# Machine-learning estimates for real and hypothetical materials

ML-r2SCAN meta-GGA predicts that In4Po3O12 in P-3m1, #164 has an electronic permittivity of 5.5.

ML-HSE06 hybrid DFT predicts that W5Mo3CuZnBa4O30 in C2/m, #12 has an electronic permittivity of 3.6.

ML-r2SCAN meta-GGA predicts that copper ruthenium oxide (Cu2RuO4) in Fddd, #70 has an electronic permittivity of 10.

ML-r2SCAN meta-GGA gives Ni3Mg15K4Ge12P32 in C2, #5 an electronic permittivity by r2SCAN of 10.

ML-r2SCAN and HSE06 predicts that francium palladium aluminum fluoride (FrPdAlF6) in Pnma, #62 has an electronic permittivity of 2.4.

ML-r2SCAN+U and HSE06 predicts that zinc cadmium cobalt fluoride (ZnCdCoF6) in P-31c, #163 has an electronic permittivity of 2.4.

ML-r2SCANh gives TaRbOBr4 in C2, #5 an electronic permittivity of 3.6.

ML-HSE06 hybrid DFT predicts that yttrium magnesium vanadium oxide (Y4MgV3O12) in P-1, #2 has an electronic permittivity of 4.7.

ML-HSE06 hybrid DFT predicts that Ni2CuTeO6 in P1, #1 has an electronic permittivity of 4.5.

ML-HSE06 hybrid DFT gives RbNaS in P4/nmm an electronic permittivity of 3.3.

ML-r2SCAN and r2SCAN+rVV10 gives lanthanum manganese indium telluride (LaMnInTe3) in Cmcm, #63 an electronic permittivity of 9.

ML-r2SCAN and r2SCAN+rVV10 gives sodium lithium silver chloride (Na12LiAg2Cl15) in P-1, #2 an electronic permittivity of 2.6.

ML-HSE06 hybrid DFT gives Y2SbInSe6 in R3, #146 an electronic permittivity of 9.

ML-r2SCAN meta-GGA gives Ga5P3Se3 in Cc, #9 an electronic permittivity by r2SCAN of 8.

ML-r2SCAN meta-GGA gives aluminum magnesium tin oxide (Al2MgSnO6) in P2_1/c, #14 an electronic permittivity of 3.3.

ML-r2SCAN meta-GGA gives Hg3Zn2Na10S6O4 in P4/mmm, #123 an electronic permittivity of 4.3.

ML-r2SCAN meta-GGA gives calcium molybdate in C2/m, #12 an electronic permittivity of 2.9.

ML-HSE06 hybrid DFT predicts that Tb2MnS2O14Te2 in P-1, #2 has an electronic permittivity of 3.1.

ML-r2SCAN and r2SCAN+rVV10 predicts that Cu3Tl5Zr3Se9S3 in Pm, #6 has an electronic permittivity of 10.

ML-HSE06 hybrid DFT predicts that Ti4Ac2Si2O15 in P2_12_12_1, #19 has an electronic permittivity of 4.1.

ML-r2SCAN+rVV10 and HSE06 gives C6H4Cl2Sb2NiSe in Pmma an electronic permittivity of 4.8.

ML-r2SCAN meta-GGA gives Sn2CdINCl in R3, #146 an electronic permittivity by r2SCAN of 7.1.

ML-HSE06 hybrid DFT predicts that ordered Sr0.5Ca0.5Y2S4 in R3m, #160 has an electronic permittivity of 4.4.

ML-r2SCAN meta-GGA predicts that lanthanum barium titanium oxide (La2BaTi2O8) in P-4m2, #115 has an electronic permittivity of 4.7.